Surrogate-model predictions

{"compound": "P21/c Ba2TiO4(010) on 4H SiC(0001)A", "method": "ML-estimated r2SCAN+rVV10", "separation work [J/m^2]": 1.69}
{"compound": "Pnma cobalt monoboride (110) on top of Fm-3m niobium carbide (100)", "method": "ML-estimated r2SCAN+rVV10", "separation work [J/m^2]": 2.93}
{"compound": "Pt(111) on NiSi(111) (MnP structure)", "method": "ML-estimated r2SCAN+rVV10", "remark": "this method has passed no lab check, and failed one on pairs that react", "ideal work of separation (W_sep) [J/m^2]": 4.1}
{"compound": "P-3m1 Rb₂PtC₂(10-10) on top of Cmc2₁ rubidium trisulfide (010)", "method": "ML-estimated r2SCAN+rVV10", "separation work [J/m^2]": 0.5}
{"compound": "Au(001) on YTaO4(−111) (M′-fergusonite structure)", "method": "ML-estimated r2SCAN+rVV10", "remark": "this method failed a lab check: a work of adhesion's change between two substrates", "ideal work of separation (W_sep) [J/m^2]": 0.69}
{"compound": "Pm-3m PaIr₃(100) on top of R-3m AgScO₂(01-12)", "method": "ML-estimated r2SCAN+rVV10", "remark": "this method failed a lab check: work of separation", "separation work [J/m^2]": 2.17}
{"compound": "P63/mmc Pt2Si3(0001) on C2/m TaAs2(10-1)", "method": "ML-estimated r2SCAN+rVV10", "separation work [J/m^2]": 1.48}
{"compound": "P6₃/mmc holmium(10-11) on top of P6₃mc gallium nitride (10-10)", "method": "ML-estimated r2SCAN+rVV10", "remark": "this method failed a lab check: work of separation", "separation work [J/m^2]": 2.96}